Estimates, from a fitted model

For each compound: ML-estimated Debye temperature θ_D [K]; ML-estimated bulk modulus K [GPa]
Cu4CdGe2S7 | 300 79
NaP2Ir2 | 240 80
AsAuY | 250 90
Ce3SbO7 | 410 130
Mn2.66Rh4.95Ca0.05B2 | 360 210
Zn22Y3 | 390 90
GaSiW | 450 190
NbCd2Li3S6 | 260 40
Cr2SnRh (I-4m2) | 330 150
La0.5Cr0.5NiO3 | 420 140
Cu2PrO4 | 410 150
orthorhombic InAl2DyC (No. 63) | 360 100
Zn2TbH4 | 400 73
cubic RhGa2Hg (No. 225) | 220 110
In2GeMo5 | 340 190
Al0.95Si0.06Co0.495Ni0.495 | 540 170
Sr0.05Ba4.95Bi3 | 140 28
Tl2BPt3 | 190 140
Au0.2Pd0.8Te2 | 200 63
Zr0.3Hf0.7 | 240 100
hexagonal Cu0.018Li0.282TaS2 (No. 194) | 250 78
Sn13Al4La3 | 210 57
Gd0.25La0.75Ga3O6 | 440 140
Co0.3125Ni0.9375Ge | 370 160